AlWO4 in C2/m, Br on O's site, in the growth that favours it most by ML-r2SCAN with HSE06 band edges (remark: further charges may be stable) => energy of defect formation with the Fermi level at the gap centre 2.77 eV
Ba3BF9 in I-42d, germanium replacing fluorine, in the growth limit that most favours this defect by ML-r2SCAN with HSE06 band edges (remark: further charges may be stable) => energy of defect formation with the Fermi level at the gap centre 2.61 eV
BaZnGaF7 in P21/c, hydrogen interstitial, in the growth limit that most favours this defect by ML-r2SCAN with HSE06 band edges (remark: further charges may be stable) => energy of defect formation with the Fermi level at the gap centre 0.49 eV
Mg2Al2Se5 in P-3m1, hydrogen interstitial, in the growth limit that most favours this defect by ML-r2SCAN+rVV10 with HSE06 band edges (remark: further charges may be stable) => energy of defect formation with the Fermi level at the gap centre 1.30 eV
Sr6CaZr(GaO3)6 in R-3, nitrogen replacing oxygen, in the growth limit that most favours this defect by ML-r2SCAN with HSE06 band edges (remark: further charges may be stable) => energy of defect formation with the Fermi level at the gap centre 2.20 eV
ZnCd2Te3 in Cmc21, lithium replacing cadmium, in the growth limit that most favours this defect by ML-r2SCAN+rVV10 with HSE06 band edges (remark: further charges may be stable) => energy of defect formation with the Fermi level at the gap centre 0.01 eV
Cu2CdGeSeS3 in Cm, hydrogen interstitial by an ML model of the study of a defect (r2SCAN, against HSE06's band edges) (remark: further charges may be stable) => defect formation energy at mid-gap under the most favorable growth conditions 1.57 eV
sperrylite (PtAs2), germanium replacing arsenic, in the growth limit that most favours this defect by ML-r2SCAN with HSE06 band edges (remark: further charges may be stable) => energy of defect formation with the Fermi level at the gap centre 0.17 eV
Ca5Ga6O14 in Cmc21, magnesium replacing gallium by an ML model of the study of a defect (r2SCAN, against HSE06's band edges, with one trapped carrier's self-interaction removed) (remark: further charges may be stable) => defect formation energy at mid-gap under the most favorable growth conditions 0.82 eV
Hg2ZnTe2S in C2/c, antisite zinc on the tellurium sublattice, in the growth limit that most favours this defect by ML-r2SCAN with HSE06 band edges (remark: further charges may be stable) => energy of defect formation with the Fermi level at the gap centre 1.57 eV
Ca6HfO8 in Fm-3m, lanthanum replacing calcium, in the growth limit that most favours this defect by ML-r2SCAN with HSE06 band edges (remark: further charges may be stable) => energy of defect formation with the Fermi level at the gap centre -0.95 eV
Ba2MgSi2O7 in C2/c, potassium replacing barium, in the growth limit that most favours this defect by ML-r2SCAN with HSE06 band edges (remark: further charges may be stable) => energy of defect formation with the Fermi level at the gap centre -0.22 eV
Li2MgTiO4 in I-4m2, lithium vacancy defect, in the growth limit that most favours this defect by ML-r2SCAN with HSE06 band edges (remark: further charges may be stable) => energy of defect formation with the Fermi level at the gap centre 0.58 eV
MgCd3S4 in P-43m, lithium replacing magnesium, in the growth limit that most favours this defect by ML-r2SCAN+rVV10 with HSE06 band edges (remark: further charges may be stable) => energy of defect formation with the Fermi level at the gap centre 0.36 eV
Mg2AlSbO6 in R3, fluorine replacing oxygen, in the growth limit that most favours this defect by ML-r2SCAN with HSE06 band edges (remark: further charges may be stable) => energy of defect formation with the Fermi level at the gap centre 0.41 eV
C14H15BrINO2 in P-1, nitrogen vacancy defect, in the growth limit that most favours this defect by ML-r2SCAN with HSE06 band edges (remark: further charges may be stable) => energy of defect formation with the Fermi level at the gap centre 1.66 eV
Te2SO7 in Pmn21, fluorine replacing tellurium, in the growth limit that most favours this defect by ML-r2SCAN+rVV10 with HSE06 band edges (remark: further charges may be stable) => energy of defect formation with the Fermi level at the gap centre 1.53 eV
Y5Cu9Ag6Se15 in P21/m, antisite yttrium on the copper sublattice by an ML model of the study of a defect (r2SCAN+rVV10, against HSE06's band edges) (remark: further charges may be stable) => defect formation energy at mid-gap under the most favorable growth conditions 2.90 eV
Al4Sb3As in P-43m, zirconium replacing aluminum by an ML model of the study of a defect (r2SCAN+rVV10, against HSE06's band edges) (remark: further charges may be stable) => defect formation energy at mid-gap under the most favorable growth conditions 2.35 eV
CuNbO3 in C2/m, fluorine replacing oxygen, in the growth limit that most favours this defect by ML-r2SCAN with HSE06 band edges (remark: further charges may be stable) => energy of defect formation with the Fermi level at the gap centre 0.74 eV
Na3NbSe4 in P-43m, palladium replacing niobium, in the growth limit that most favours this defect by ML-r2SCAN+rVV10 with HSE06 band edges (remark: further charges may be stable) => energy of defect formation with the Fermi level at the gap centre 2.20 eV
CdMoSeO6 in P-421m, Mo on Se's site, in the growth that favours it most by ML-r2SCAN+rVV10 with HSE06 band edges (remark: further charges may be stable) => energy of defect formation with the Fermi level at the gap centre 1.50 eV
Cs4CuAu3Ge4S16 in Cmmm, antisite germanium on the gold sublattice, in the growth limit that most favours this defect by ML-r2SCAN+rVV10 with HSE06 band edges (remark: further charges may be stable) => energy of defect formation with the Fermi level at the gap centre 0.81 eV
Ga3AlP4 in I-42m, Te on P's site, in the growth that favours it most by ML-r2SCAN with HSE06 band edges (remark: further charges may be stable) => energy of defect formation with the Fermi level at the gap centre 0.75 eV
BiNbO4 in P-1, lead replacing bismuth, in the growth limit that most favours this defect by ML-r2SCAN with HSE06 band edges (remark: further charges may be stable) => energy of defect formation with the Fermi level at the gap centre 0.18 eV
CdZnSe2 in Pmn21, magnesium replacing cadmium, in the growth limit that most favours this defect by ML-r2SCAN+rVV10 with HSE06 band edges (remark: further charges may be stable) => energy of defect formation with the Fermi level at the gap centre 0.00 eV
BAs in F-43m, germanium replacing arsenic, in the growth limit that most favours this defect by ML-r2SCAN with HSE06 band edges (remark: further charges may be stable) => energy of defect formation with the Fermi level at the gap centre 0.63 eV
zincblende BaS, copper replacing barium, in the growth limit that most favours this defect by ML-r2SCAN with HSE06 band edges (remark: further charges may be stable) => energy of defect formation with the Fermi level at the gap centre 1.66 eV
Sc2Si2O7 in Fd-3m, Si on Sc's site, in the growth that favours it most by ML-r2SCAN with HSE06 band edges (remark: further charges may be stable) => energy of defect formation with the Fermi level at the gap centre 1.29 eV
CuHg2InSe4 in Cm, hydrogen interstitial by an ML model of the study of a defect (r2SCAN+rVV10, against HSE06's band edges) (remark: further charges may be stable) => defect formation energy at mid-gap under the most favorable growth conditions 0.94 eV
cubic CaF2, chlorine replacing fluorine, in the growth limit that most favours this defect by ML-r2SCAN with HSE06 band edges (remark: further charges may be stable) => energy of defect formation with the Fermi level at the gap centre 1.56 eV
MgB9N in R-3m, Mg vacancy, in the growth that favours it most by ML-r2SCAN with HSE06 band edges (remark: further charges may be stable) => energy of defect formation with the Fermi level at the gap centre 0.54 eV